Estimates, from a fitted model

ML-estimated volume per atom [Å³]:
YAl1.6Fe0.4Si2 = 17.59
GeH12C4O3 = 9.34
GdMnAgTe3 = 28.5
K2V2P2H7NO13 = 11.39
KAg2Se4W = 27.6
Li3Nb6V3N2O29 = 12.94
P4/mbm Pb2GeBr2O3 = 21.3
Eu8Hf6CuS25 = 22.3
Bi3Cr3Br2 = 25.6
Li6Sn3O5 = 13.63
Nd2P9Si36C = 19.28
Pb4SO6 = 18.28
P21/c Ba2NiH6Se6 = 19.86
Eu4Br6Te = 31.5
Sr3LaBi3O9 = 17.48
KErPO4Cl = 16.31
P21/c KHoP4O12 = 13.52
KCuN2 = 18.21
RbAsBrF3 = 22.5
TiInGa2 = 17.45
BO9N2Br2Cl5F2 = 17.91
DyV2NdO8 = 13.95
MnSi0.92Ge0.08 = 12.06
Pna21 K8SiS6 = 28.6
Tb2GeSeO4 = 14.88
Ca4LiSr2SbF18 = 13.47
Y4Te2Br3 = 29.2
SrHo2NiO5 = 12.93
Ca5CoGa4O11P = 14.30
ZnH4C2S2N2O2 = 13.10
TlTe2Mo = 27.5
Pr2Sr2Sn = 36.9